Task: estimate the ML-DFT (r2SCAN) result for LaNiAl4Ge2 (Cm).
Answer: bulk modulus 89 GPa

Task: estimate the ML-r2SCAN+rVV10 result for rhombohedral Ba2O3 (R3c).
Answer: bulk modulus 65 GPa

Q: What does ML-DFT (r2SCAN) give for tetragonal TaPd2Pt (I-4m2)?
A: The bulk modulus is 251 GPa.

Task: estimate the ML-DFT (r2SCAN) result for monoclinic LaIr4Ga (C2/m).
Answer: bulk modulus 201 GPa